Surrogate-model predictions

According to ML-r2SCAN+rVV10, a PrAlO₃(112̄0) [R3̄c]/Ge₃N₄(101̄0) [P31c] junction has a work of separation (WoS) of 2.09 J m⁻².
At the ML-r2SCAN+rVV10 level, Cmcm Sr3Sn2O7(100) on Fd-3m ZnCr2O4(100) shows a work of separation (WoS) of 1.65 J m⁻².
At the ML-r2SCAN+rVV10 level, the K(110)/BeAl₂O₄(101) (olivine type) interface (remark: this method failed a lab check: a work of adhesion's change between two substrates) shows an interfacial cleavage energy of 0.75 J m⁻².
According to ML-r2SCAN+rVV10, P4132 Ta3Al2C(110) on Fm-3m Na2Te(110) (remark: this method failed a lab check: work of separation) has a work of separation (WoS) of 1.03 J m⁻².